compound & symmetry & theory & remark & result \\
\hline
LiReO4 & P3121 & ML-r²SCAN & - & bulk elastic modulus 9.7 GPa \\
Ga0.75In0.25Sb/In0.6875Ga0.3125As0.5P0.5 heterojunction on In0.27Ga0.73As(001) & - & ML-HSE06 with spin–orbit coupling & this method failed a lab check & ΔE_c (In0.6875Ga0.3125As0.5P0.5 relative to In0.25Ga0.75Sb) -0.42 eV \\